Machine-learning estimates, not calculations

With ML-r²SCAN+rVV10, we obtain for cubic BaMoO<sub>3</sub>(100) with a monoclinic Sr<sub>2</sub>Ru<sub>3</sub>O<sub>10</sub>(10-1) overlayer a work of separation of 3.02 J/m². Calculations on hexagonal HfB<sub>2</sub>(10-11) with a MAX-phase Zr<sub>2</sub>InN(10-10) overlayer with ML-r²SCAN+rVV10 yield a work of separation of 1.95 J/m². Calculations on Im-3m Cr(100) on Cmcm CsCuO(110) with ML-r²SCAN+rVV10 (remark: this method failed a lab check: work of separation) yield a work of separation of 0.34 J/m². Calculations on cubic RhSi(100) with an α-Al(100) overlayer with ML-r²SCAN+rVV10 yield a work of separation of 2.51 J/m². Calculations on Fm-3m HfC(100) on Pnma Pt2Ge3(201) with ML-r²SCAN+rVV10 yield a work of separation of 2.31 J/m². Calculations on orthorhombic BaSiO<sub>3</sub>(001) with a cubic Laves phase YPt<sub>2</sub>(111) overlayer with ML-r²SCAN+rVV10 (remark: this method failed a lab check: work of separation) yield a work of separation of 1.47 J/m². Calculations on P-AuBr(001) with an orthorhombic CaNb<sub>2</sub>O<sub>4</sub>(100) overlayer with ML-r²SCAN+rVV10 yield a work of separation of 0.82 J/m². With ML-r²SCAN+rVV10, we obtain for the Mo-terminated Mo<sub>3</sub>Si(001)–Cu<sub>3</sub>Au(111) interface (remark: this method has passed no lab check, and failed one on pairs that react) a work of separation of 3.27 J/m².